Calculated results with some random noise added

compound  symmetry  system  theory  remark  result
ZnO  -  diffusion of interstitial Ge, charge state +4  approximate r2SCAN  In r2SCAN a form with the displaced host atom further from the guest, or the host further rearranged, lies up to 0.5 eV below the lowest compact form  migration energy in the (0 0 1) plane 1.47 eV
rutile GeO$_2$  P4$_2$/mnm  diffusion of interstitial Ti, charge state +2  approximate HSE06  At the highest saddle the closed shell isn't the lowest electronic state  migration energy (E$_m$) parallel to [0 0 1] 1.88 eV
monoclinic HfZrO$_4$  Pc  $\mathrm{Y_{Hf}}$-$\mathrm{F_{O}}$ complex, ordered alloy structure  approximate HSE06  -  association energy (positive if bound) for neutral defects 4.64 eV
zinc blende BAs  F-43m  diffusion of interstitial vanadium, charge state 0, unpaired electrons: 1  approximate r2SCAN  If the spin changes on the way, to 3 unpaired electrons, the barrier in r2SCAN could be as low as 2.75 eV; If the spin changes on the way, to 3 unpaired electrons, the barrier in HSE06 could be as low as 2.60 eV  energy barrier for three-dimensional migration 3.36 eV
4H-SiC  -  $\mathrm{V_{Si}}$-$\mathrm{F_{C}}$ complex  approximate HSE06  v_Si can rearrange into a lower defect  association energy (positive if bound) for $\mathrm{F_{C}}^{+}$ + $\mathrm{V_{Si}}^{0}$ → ($\mathrm{F_{C}}$–$\mathrm{V_{Si}}$)$^{+}$ 4.28 eV
Rh  -  Re–vacancy pair moving on the Rh sublattice  approximate r2SCAN  -  energy barrier for three-dimensional migration 2.17 eV
sapphire (Al$_2$O$_3$)  -  $\mathrm{V_{Al}}$-$\mathrm{Y_{Al}}$ complex  approximate HSE06  Y_Al–v_Al can rearrange into a lower defect; v_Al can rearrange into a lower defect  association energy (positive if bound) for $\mathrm{Y_{Al}}^{0}$ + $\mathrm{V_{Al}}^{-}$ → ($\mathrm{Y_{Al}}$–$\mathrm{V_{Al}}$)$^{-}$ 0.98 eV
MgO  -  $\mathrm{Ti_{Mg}}$-$\mathrm{N_{O}}$ complex  approximate HSE06  N_O(+4) may not be converged  association energy (positive if bound) for Fermi energy at the valence band edge -1.69 eV
HfSiO4  I41/amd  Si on Hf's site next to a vacancy of Hf  approximate HSE06  -  association energy (positive if bound) for $\mathrm{Si_{Hf}}^{0}$ + $\mathrm{V_{Hf}}^{2-}$ → ($\mathrm{Si_{Hf}}$–$\mathrm{V_{Hf}}$)$^{2-}$ 2.98 eV
Sc2O3  Ia-3  Ga migration by the vacancy mechanism, bixbyite, on Sc's site, paired with a vacancy of Sc, charge -3  approximate r2SCAN  -  energy barrier for three-dimensional migration 2.04 eV
rhombohedral LaAlO$_3$  -  $\mathrm{V_{La}}$-$\mathrm{Ca_{La}}$ complex  approximate HSE06  the host may rearrange around Ca_La–v_La(0)  association energy (positive if bound) for neutral defects 1.34 eV
WSe2  P63/mmc  N migration by the interstitial mechanism, bulk 2H, charge -1  approximate r2SCAN  -  migration energy in the (0 0 1) plane 2.64 eV
low quartz (SiO$_2$)  -  $\mathrm{S_{O}}$-$\mathrm{S_{O}}$ complex  approximate HSE06  at or just beyond a band edge in HSE06  (0/−) charge transition level above the VBM 7.69 eV
GaN  -  $\mathrm{H_{i}}$-$\mathrm{Mn_{Ga}}$ complex  approximate HSE06  -  association energy (positive if bound) for neutral defects 2.51 eV
cubic Y$_2$O$_3$  Ia-3  $\mathrm{H_{i}}$-$\mathrm{V_{Y}}$ complex  approximate HSE06  -  association energy (positive if bound) for $\mathrm{V_{Y}}^{3-}$ + $\mathrm{H_{i}}^{+}$ → ($\mathrm{V_{Y}}$–$\mathrm{H_{i}}$)$^{2-}$ 1.91 eV
Y3Al5O12  Ia-3d  In migration by the interstitial mechanism, garnet, charge +1  approximate r2SCAN  -  energy barrier for three-dimensional migration 0.66 eV
HfO2  P21/c  P migration by the interstitial mechanism, monoclinic, charge -1  approximate r2SCAN  -  migration energy in the (1 0 0) plane 1.54 eV
monoclinic ZrO$_2$  P2$_1$/c  $\mathrm{N_{O}}$-$\mathrm{N_{O}}$ complex  approximate HSE06  -  association energy (positive if bound) for neutral defects 2.13 eV
Si  -  $\mathrm{Ni_{i}}$-$\mathrm{Sb_{Si}}$ complex  approximate HSE06  -  association energy (positive if bound) for neutral defects -0.09 eV
rutile SnO$_2$  P4$_2$/mnm  diffusion of interstitial Si, charge state +4  approximate r2SCAN  In r2SCAN a form with the displaced host atom further from the guest, or the host further rearranged, lies up to 0.2 eV below the lowest compact form  migration energy (E$_m$) parallel to [0 0 1] 0.5 eV
wurtzite AlN  P63mc  Hf on Al's site next to Zr on Al's site  approximate HSE06  -  association energy (positive if bound) for $\mathrm{Hf_{Al}}^{+}$ + $\mathrm{Zr_{Al}}^{0}$ → ($\mathrm{Hf_{Al}}$–$\mathrm{Zr_{Al}}$)$^{+}$ 0.48 eV
β-Si3N4  P63/m  C on N's site next to Hf on Si's site  approximate HSE06  -  association energy (positive if bound) for neutral defects -0.94 eV
hexagonal La2O3  P-3m1  Hf on La's site next to interstitial O  approximate HSE06  -  association energy (positive if bound) for $\mathrm{Hf_{La}}^{+}$ + $\mathrm{O_{i}}^{0}$ → ($\mathrm{Hf_{La}}$–$\mathrm{O_{i}}$)$^{+}$ 0.78 eV
hexagonal BN  P6$_3$/mmc  diffusion of interstitial Hf, charge state +2, unpaired electrons: 2  approximate r2SCAN  -  migration energy in the (0 0 1) plane 1.07 eV
β-Ga$_2$O$_3$  C2/m  $\mathrm{V_{O}}$-$\mathrm{V_{O}}$ complex  approximate HSE06  -  (2+/0) charge transition level above the VBM 3.47 eV
cubic C  Fd-3m  $\mathrm{C_{i}}$-$\mathrm{O_{C}}$ complex  approximate HSE06  -  association energy (positive if bound) for Fermi energy at mid-gap 9.56 eV
ZnTe  F-43m  In migration by the interstitial mechanism, zinc-blende, charge +1  approximate HSE06  The lowest form's or the saddle's largest moves, in the smaller cell and then in HSE06, add up to over 0.8 Å, so HSE06's value is less sure  energy barrier for three-dimensional migration 0.93 eV
C54 TiSi$_2$  Fddd  vanadium–vacancy pair moving on the Ti sublattice  approximate r2SCAN  -  migration energy (E$_m$) parallel to [0 1 1] 4.59 eV
monoclinic InGaZnO$_4$  P2/m  $\mathrm{V_{Zn}}$-$\mathrm{Sn_{Ga}}$ complex, ordered alloy structure  approximate HSE06  -  association energy (positive if bound) for Fermi energy at the conduction band edge 1.38 eV
InP  -  $\mathrm{V_{P}}$-$\mathrm{Si_{In}}$ complex  approximate HSE06  -  (3+/2+) charge transition level above the VBM -0.28 eV
fluorite-type CaF$_2$  Fm-3m  diffusion of interstitial As, charge state +3  approximate HSE06  3 of the search's elastic bands or relaxations gave no result, which could hide a lower path; r2SCAN's barrier changed by -0.37 eV from the smaller supercell to the larger, so it may not be converged in the cell's size; The lowest form's or the saddle's largest moves, in the smaller cell and then in HSE06, add up to over 0.8 Å, so HSE06's value is less sure  energy barrier for three-dimensional migration 3.03 eV